{"compound": "TlHS4", "space_group": "P-1", "method": "ML-DFT-HSE06", "estimated band gap [eV]": 2.36}
{"compound": "Zr₄Co₂Sn", "space_group": "R3̄m", "method": "ML-DFT-HSE06", "estimated band gap [eV]": 0.00}
{"compound": "Cr₂Ag₂PtSe₂S₈", "space_group": "Fmm2", "method": "ML-DFT-HSE06", "estimated band gap [eV]": 0.32}
{"compound": "Sr₂Ir₃S₈", "space_group": "R3̄m", "method": "ML-DFT-HSE06", "estimated band gap [eV]": 0.00}
{"compound": "Hf8BeTe2F2", "space_group": "Pm-3n", "method": "ML-DFT-HSE06", "estimated band gap [eV]": 0.00}
{"compound": "Sr₆Au₅Bi", "space_group": "Immm", "method": "ML-DFT-HSE06", "estimated band gap [eV]": 0.00}
{"compound": "Rb₃La(BS₃)₂", "space_group": "P2₁/c", "method": "ML-DFT-HSE06", "estimated band gap [eV]": 3.49}
{"compound": "Y₂AlNi₁₆Sn₂As₅", "space_group": "P4̄", "method": "ML-DFT-HSE06", "estimated band gap [eV]": 0.00}
{"compound": "Na3AgH4", "space_group": "I4132", "method": "ML-DFT-HSE06", "estimated band gap [eV]": 3.22}
{"compound": "RaSe", "space_group": "Cmcm", "method": "ML-DD-r2SCANH with spin-orbit coupling", "estimated band gap [eV]": 3.26}
{"compound": "KMgInCl₆", "space_group": "P3̄1c", "method": "ML-DFT-HSE06", "estimated band gap [eV]": 5.41}
{"compound": "BaCa₃Hf₅ZrSO₁₅", "space_group": "Cmcm", "method": "ML-DFT-HSE06", "estimated band gap [eV]": 4.09}
{"compound": "Cs₂Te₂S", "space_group": "Pnma", "method": "ML-HSEsol", "estimated band gap [eV]": 1.71}
{"compound": "Ac₂Ti₅Co₃S₁₀", "space_group": "C2/c", "method": "ML-DFT-HSE06", "estimated band gap [eV]": 0.45}
{"compound": "SrCaRe2O6", "space_group": "Pmc21", "method": "ML-DFT-HSE06", "estimated band gap [eV]": 2.56}
{"compound": "KBaAlPoO₆", "space_group": "R3̄m", "method": "ML-DFT-HSE06", "estimated band gap [eV]": 1.38}
{"compound": "KPO₃NH₃", "space_group": "P2₁/c", "method": "ML-HSE06+D3", "estimated band gap [eV]": 6.84}
{"compound": "K₅SiAsP₂", "space_group": "Fd3̄m", "method": "ML-GW (G0W0 from r2SCAN)", "estimated band gap [eV]": 1.77}
{"compound": "Be₇Si₂O₁₁", "space_group": "Pca2₁", "method": "ML-DFT-HSE06", "estimated band gap [eV]": 8.44}
{"compound": "Y₂InGaGe₂Se₁₂", "space_group": "Cmm2", "method": "ML-DFT-HSE06", "estimated band gap [eV]": 1.73}
{"compound": "La₈Cr₁₆In₈Pt₇Rh", "space_group": "Pm", "method": "ML-DFT-HSE06", "estimated band gap [eV]": 0.00}
{"compound": "Pb2IClF2", "space_group": "P4mm", "method": "ML-DFT-HSE06", "estimated band gap [eV]": 3.22}
{"compound": "SrSn₂N₂", "space_group": "R3̄m", "method": "ML-DFT-HSE06", "estimated band gap [eV]": 1.69}
{"compound": "C13H14N6O3", "space_group": "P-1", "method": "ML-DFT-HSE06", "estimated band gap [eV]": 3.52}